Estimates, from a fitted model

Columns: ML-estimated modulus of compression [GPa]; ML-estimated tensile modulus [gigapascals]; ML-estimated highest phonon frequency [wavenumbers]
Ti2AgCl9 | 14.1, 18, 418
SmRh2C | 170, 150, 595
Ta0.2Ir0.8B (Cmcm) | 308, 290, 708
CeO2Ge2 | 90, 110, 538
Mg2HoO3 | 150, 260, 507
tin ditelluride | 29.0, 37, 173
Tl2In2Ga2Se4S3 | 29.5, 37, 364
CaMg5Sb4 | 38.8, 56, 254
Gd6MoO12 | 142, 170, 758
SrY2H8 | 62, 110, 1418
SrBiBI2O9 | 53, 64, 1076
ErBiO3 | 89, 120, 615
Zn22Re | 89, 120, 237
Dy2Zr2S7 | 83, 100, 384
RePt2 | 306, 410, 178
Ru0.8Ir0.2PbO3 | 135, 120, 677
Au0.31Pt0.69S2 | 52, 74, 366
RbNa2YGe6O15 | 74, 90, 959
CPCl | 7.4, 10, 1597
FeAs3 | 116, 210, 343
Sm4PbNi | 49.9, 60, 163
Be3Ga2Si6O18 | 173, 200, 1189
Zr1.03Se1.9Te0.1 | 37.0, 57, 255
Cu2YTaO6 (Fm-3m) | 126, 160, 820